# ML estimates for real and hypothetical materials (not simulated directly)

Task: estimate the ML-r2SCAN+rVV10 result for amorphous Sc54Sr28Hf18 oxide (remark: a learned potential made the glass).
Answer: Young's modulus 103 GPa

Task: estimate the ML-HSE06 result for Ti2(PO4)3 (space group P-4m2).
Answer: estimated band gap 0.04 eV

Task: estimate the ML-r2SCAN result for the (001) surface of HfTaN₃ (space group P2₁/c).
Answer: ionization energy 5.94 eV

Task: estimate the ML-r2SCAN+rVV10 result for the (101̄0) surface of CsGdTeSe (space group P6₃mc).
Answer: surface energy 0.46 J/m²

Task: estimate the ML-r2SCAN result for ZrV4N (space group C2/c).
Answer: formation energy -0.55 eV per atom

Q: What does ML-r2SCAN+rVV10 give for Si-Sr-O-N glass (cation ratio Si:Sr = 59:41, N/(N+O) = 0.46) (remark: a learned potential made the glass)?
A: The formation energy is -2.27 eV/atom.

Q: What does ML-r2SCAN give for LaBiGeO6 (space group P-31c)?
A: The hole mass is 4.8 m_e.

Task: estimate the ML-HSE06 result for Ti2O5 (space group C2/c).
Answer: formation energy -2.68 eV per atom

Q: What does ML-r2SCAN with HSE06 band edges give for MoSi₂/O-terminated diamond(110) (remark: this method failed a lab check)?
A: The electron barrier is 3.09 eV.

Q: What does ML-r2SCAN+rVV10 on a learned potential's paths give for Ag interstitial migration in AgAlSe₂ (space group I4̄2d) (ion charge: 1, path: the easiest)?
A: The migration barrier is 0.02 eV.

Q: What does ML-r2SCAN and HSE06 give for MgIrF₆ (space group R3̄)?
A: The static dielectric constant is 4.67.

Task: estimate the ML-r2SCAN result for ordered SrNbAl₀.₄Ga₀.₆O₅ (space group Amm2).
Answer: electronic permittivity 4.28